Estimated by a model fitted to DFT

We ran ML-r²SCAN+rVV10 on ZrB<sub>12</sub>(110) [Fm-3m] on top of TiSi<sub>2</sub>(010) [Cmcm] and found that its work of separation is 3.93 J/m². We ran ML-r²SCAN+rVV10 on CdP<sub>2</sub>(100) [Pna2<sub>1</sub>] on top of Sr<sub>3</sub>BiN(100) [Pm-3m] and found that its work of separation is 1.17 J/m². When ZrNi<sub>3</sub>(0001) [P6<sub>3</sub>/mmc] on top of Li<sub>2</sub>Te(111) [Fm-3m] is calculated with ML-r²SCAN+rVV10 (remark: this method failed a lab check: work of separation), the work of separation is 1.06 J/m². We ran ML-r²SCAN+rVV10 on HfH<sub>2</sub>(112) [I4/mmm] on top of RuB<sub>2</sub>(001) [Pmmn] and found that its work of separation is 3.29 J/m². We ran ML-r²SCAN+rVV10 on LiGa(110) [Fd-3m] on top of Fe<sub>3</sub>O<sub>4</sub>(100) [Fd-3m] and found that its work of separation is 1.56 J/m². When YGe(010) [Cmcm] on top of HfH<sub>2</sub>(101) [I4/mmm] is calculated with ML-r²SCAN+rVV10, the work of separation is 2.17 J/m². We ran ML-r²SCAN+rVV10 on I4/m Nb4N5(001) on Im-3m Nb(100) and found that its work of separation is 3.97 J/m². We ran ML-r²SCAN+rVV10 on Pm-3m SrMg(111) on F-43m BeSe(110) (remark: this method failed a lab check: work of separation) and found that its work of separation is 0.84 J/m².